A fitted model's guesses for materials that may not exist:

MoGa6Al7Tc6As7O (P1) | ML-r2SCANh | enthalpy of formation -0.51 eV/atom
La2ScZn3 (P63/mmc) | ML-r²SCAN | enthalpy of formation -0.29 eV/atom
Bi2 Lu1 Mo6 Te3(100) (C2/m, #12) | ML-r2SCAN+rVV10 | surface formation energy 0.29 J m-2
Ag1 Ga1 Mg2 S4(110) (Pmn2_1, #31) | ML-r²SCAN | ionization potential 6.17 eV
Al9 Pd4 Y11 (Cmmm, #65) | ML-r²SCAN | enthalpy of formation -0.65 eV/atom
In0.3125Al0.6875As0.1875P0.8125/ZnxCd1−xSe (x = 0.3125) heterostructure on Zn0.6875Mg0.3125Se(001) | ML-HSE06+SOC (remark: this method failed a lab check) | conduction band step from In0.3125Al0.6875As0.1875P0.8125 to Zn0.3125Cd0.6875Se -0.61 eV
YNbO4(22-1)/SnO2(100) heterojunction | ML-r2SCAN+rVV10 with HSE06 band edges | valence band step from SnO2 to YNbO4 0.25 eV
CuNi3O4 (C2/m), Cu and O on each other's sites, charge: 0 | ML-r²SCAN | E_f (close antisite pair) 5.93 eV
Ga2 Hf9 Ir2 N6 Pu3 (Cmcm, #63) | ML-r²SCAN | ρ(300 K) 88 μΩ-cm
TlAuO2 (R-3m) | ML-r²SCAN | ρ(300 K) 33.1 μΩ-cm
Nb1 Ni1 Pd1 Ta1(111) (P4mm, #99) | ML-r²SCAN | surface formation energy 2.42 J m-2
NaI(100)/CaZnF4(101) heterojunction | ML-r2SCAN+rVV10 with HSE06 band edges | valence band step from CaZnF4 to NaI 3.64 eV
Be3 Cu14 Ni7 Ti14 W1 (Cmcm, #63) | ML-r²SCAN | enthalpy of formation -0.24 eV/atom
β-Co, dilute La impurity | ML-r²SCAN | solution energy relative to the elemental solute 3.51 eV
Be1 Mg3 Se4 (P-43m, #215), Fe_Mg | an ML model of the study of a defect (r2SCAN+rVV10, against HSE06's band edges, with one trapped carrier's self-interaction removed) (remark: further charges may be stable) | defect formation energy for a midgap Fermi level, minimized over the allowed atomic chemical potentials 0.32 eV
Ba3As14(010)/CuInSe2(110) heterojunction, fit 2 | ML-r2SCAN+rVV10 with HSE06 band edges | valence band step from CuInSe2 to Ba3As14 -0.44 eV